Estimates, from a fitted model

# ML-estimated thermal conductivity [W/(m K)]; ML-estimated enthalpy of formation from the elements [eV/atom]
RbMgBi | 2.57 -0.56
La0.1Sr0.9B6 | 19.5 -0.47
LaSr0.15Cu0.85SeO (P4/nmm) | 2.14 -2.33
cubic Na$_{0.97}$K$_{0.03}$I (Fm$\bar{3}$m) | 1.38 -1.50
cubic CBr (F$\bar{4}$3m) | 3.03 0.10
AgInMg$_{2}$S$_{4}$ | 1.84 -1.09
Bi$_{18}$Zn$_{4}$Sr$_{21}$ | 0.83 -0.90
Zn0.98Be0.02Se | 9.4 -0.86